CsNaAl2Cl8 (space group R-3) | ML-r²SCAN+rVV10 | hole mass 11.1 m_e
SrNi2Ge2O7 (space group Pnma) | ML-r²SCAN+U | estimated band gap 3.23 eV
MgAuScO3 (space group R3m), (01-18) surface, from the bulk band edges | ML-r²SCAN | ionization energy 4.62 eV
amorphous Si27Ga73 | ML-r²SCAN+rVV10 (remark: a learned potential made the glass) | density 5.15 g/cm³
S0.73Te0.18Al0.09 glass | ML-r²SCAN+rVV10 (remark: a learned potential made the glass) | density 2.98 g/cm³
YAu8Sc7S16 (space group R-3m, #166) | ML-r²SCAN (remark: without LO-TO splitting) | top optical phonon 412 cm-1
Be12Al5Cu3Ge8Pt3 (space group Cmcm, #63) | ML-r²SCAN | estimated band gap 0.00 eV
Al(111) on SnO2-ended BaSnO3(001) (cubic perovskite structure) | ML-r²SCAN+rVV10 (remark: this method failed a lab check) | work of separation 1.87 J/m²
Ca2MgAu3Zn4 (space group P-4m2, #115) | ML-r²SCAN | estimated band gap 0.00 eV
Zn0.65Sn0.23Mg0.12O1.23 glass | ML-r²SCAN+rVV10 (remark: a learned potential made the glass) | density 5.69 g/cm³
NaInGeCl6 (space group F-43m, #216) | ML-r²SCAN | estimated band gap 2.70 eV
Si0.375Ge0.625/Al0.1875Ga0.8125As on ZnSe(001) | ML-HSE06 with spin–orbit coupling (remark: this method failed a lab check) | electron barrier from the first layer into the second 0.20 eV
K6Ti2H5S4F (space group P21) | an ML model of an optimally tuned hybrid | estimated band gap 4.38 eV
MnPd3Ag (space group P2_1/m, #11) | ML-r²SCAN | shear modulus 48.6 GPa
InGaAs2 (001) with a TiIr overlayer | ML-r²SCAN with HSE06 band edges (remark: this method failed a lab check) | electron barrier -0.18 eV
Hf3Al4SnSb4O24 (space group Cmme) | ML-r²SCAN (remark: without LO-TO splitting) | top optical phonon 855 cm-1
LiSc2NbN4 (space group Fmm2) | ML-r²SCAN | shear modulus 123 GPa
InAsP (P fraction 0.9375)/InGaAs (In fraction 0.5625) grown on GaAs0.5625Sb0.4375(001) | ML-HSE06 with spin–orbit coupling (remark: this method failed a lab check) | hole barrier from the first layer into the second -0.40 eV
tetragonal Sn (100) on an antifluorite Mg2Si (111) substrate | ML-r²SCAN+rVV10 with HSE06 band edges (remark: this method failed a lab check) | electron barrier 0.14 eV
Mg (0001)/Ti-terminated 211 MAX-type Ti2GaC (0001) stack | ML-r²SCAN+rVV10 (remark: this method failed a lab check) | work of separation 2.71 J/m²
MgCdTe2 (space group I-42d, #122), Al_Mg | an ML model of the study of a defect (r²SCAN+rVV10, against HSE06's band edges, with one trapped carrier's self-interaction removed) (remark: further charges may be stable) | defect's formation energy in mid-gap, under the growth that favours it -0.04 eV
Lu3TaOs4 (space group Cmmm) | ML-r²SCAN | shear modulus 96 GPa
GeRu2O7 (space group P21/m), (130) surface, from the bulk band edges | ML-HSE | ionization energy 8.02 eV
Ru (0001)–1L PdSe2 interface | ML-r²SCAN+rVV10 with HSE06 band edges (remark: this method failed a lab check) | electron barrier 1.07 eV
Ba8Hf12H8O29 (space group P1) | ML-HSE | estimated band gap 3.72 eV
Ti0.45Mg0.41Te0.14O1.59 glass | ML-r²SCAN+rVV10 (remark: a learned potential made the glass) | density 4.01 g/cm³
MnFe2Ni4Mo2O15 (space group Imma), at 300 K | ML-r²SCAN+U | isotopically pure lattice thermal conductivity 8.5 W/(m K)
Sr5GaCuTi5O18 (space group P3, #143) | ML-HSE | estimated band gap 2.42 eV
BaSb2Cl12 (space group P-1, #2) | ML-HSE | electronic permittivity 3.10
(100)-oriented Ba4Bi2OP4 surface (space group Cmce, #64), from the bulk band edges | ML-r²SCAN | ionization energy 3.43 eV
Pd (111)/anti-rutile-type Ti2N (111) stack | ML-r²SCAN+rVV10 (remark: this method failed a lab check) | work of separation 3.96 J/m²
Au(Ta) alloy at 750 K | ML-r²SCAN | free energy of segregation to grain boundaries -0.15 eV